At the ML-r²SCAN+rVV10 with HSE06 band edges level, K₂PtS₂(001) covered by Nb(100) (remark: this method failed a lab check) shows an electron barrier height of 0.48 eV. At the ML-r²SCAN+rVV10 with HSE06 band edges level, CdO(100) covered by Mg(0001) (remark: this method failed a lab check) shows an electron barrier height of -1.05 eV. At the ML-r²SCAN+rVV10 with HSE06 band edges level, Cu₂CdSiTe₄(110) covered by W₂B(101) (remark: this method failed a lab check) shows an electron barrier height of 0.65 eV. At the ML-r²SCAN+rVV10 with HSE06 band edges level, Pm-3m ScAl3(100) on P21/c SrBiO3(010) (remark: this method failed a lab check) shows an electron barrier height of -0.19 eV. According to ML-r²SCAN+rVV10 with HSE06 band edges, SiC(110) (F-43m) covered by VN(100) (remark: this method failed a lab check) has an electron barrier height of 0.76 eV. At the ML-r²SCAN+rVV10 with HSE06 band edges level, MgPSe₃(0001) covered by TaN(10-10) (P-62m) (remark: this method failed a lab check) shows an electron barrier height of 1.48 eV. At the ML-r²SCAN+rVV10 with HSE06 band edges level, Pm-3m NiAl(111) on F-43m AlP(110) (remark: this method failed a lab check) shows an electron barrier height of 0.74 eV. According to ML-r²SCAN+rVV10 with HSE06 band edges, Fm-3m NiSi2(111) on P42/mnm MgF2(101) (remark: this method failed a lab check) has an electron barrier height of 2.75 eV. At the ML-r²SCAN+rVV10 with HSE06 band edges level, R-3m PdCoO2(01-12) on P3121 Te(10-10) (remark: this method failed a lab check) shows an electron barrier height of 0.28 eV. According to ML-r²SCAN+rVV10 with HSE06 band edges, Sr₃Sn₂O₇(001) covered by Ti₂AlN(0001), coincidence cell 2 (remark: this method failed a lab check) has an electron barrier height of 0.02 eV. At the ML-r²SCAN+rVV10 with HSE06 band edges level, Ca₂Si(100) covered by ZrAl₃(001) (remark: this method failed a lab check) shows an electron barrier height of 0.28 eV. At the ML-r²SCAN+rVV10 with HSE06 band edges level, AgGaSe₂(001) covered by YP(100) (remark: this method failed a lab check) shows an electron barrier height of 0.61 eV.